Surrogate-model predictions

ML-predicted r2SCAN+rVV10 predicts that the Bi2O2Se(103)/cubic GeTe(110) interface has a work per unit area to separate the interface into two free surfaces of 0.61 J/m².

ML-predicted r2SCAN+rVV10 gives Ca(001) on CaO(110) (rock salt structure) (remark: this method failed a lab check: a work of adhesion's change between two substrates) a reversible work per unit area to separate the interface into two free surfaces of 1.36 J/m².

ML-predicted r2SCAN+rVV10 predicts that the MgAg(110)/CaF2(110) interface (remark: this method failed a lab check: work of separation) has a work per unit area to separate the interface into two free surfaces of 0.7 J/m².

ML-predicted r2SCAN+rVV10 gives the K2MgH4(001)/NaHoS2(10-14) interface a work per unit area to separate the interface into two free surfaces of 0.65 J/m².